# Predictions of a model fitted to DFT for real and hypothetical materials

PrSmAl2O6 [R32], interstitial Pr, in the growth that favours it most | ML-r2SCAN with HSE06 band edges (remark: further charges may be stable) | defect formation enthalpy with the Fermi energy at midgap: 7.23 eV